1. La3Cu4Sn3Pd2Se12 in #38: ML-r2SCAN+rVV10 CIELAB lightness L* 67.8
2. Sr2MgCrN4 in #63: ML-r2SCAN meta-GGA energy separation between the two highest valence bands 0.057 eV
3. Ni2RuZnC in #123: ML-r2SCAN meta-GGA magnetisation μ_0M 0.028 T
4. Zr2V15Zn8Ag4Sn3 in P63/mmc: ML-r2SCAN meta-GGA net spin moment 0.001 μB/atom
5. Y4Pd3Ga in #25: ML-r2SCAN meta-GGA product of resistivity and electron mean free path along the most favourable axis 13.1 ×10⁻¹⁶ Ω m²
6. O2NbCu in P42/mmc: ML-r2SCAN meta-GGA imaginary part of the dielectric constant due to interband transitions at 2 eV 10.4
7. Zr2Cr3Mn in #166: ML-r2SCAN meta-GGA bandwidth of spin-wave excitations 532 meV
8. ScFe2BC in Cmcm: ML-r2SCAN meta-GGA bulk resistivity × electron mean free path 22.6 ×10⁻¹⁶ Ω m²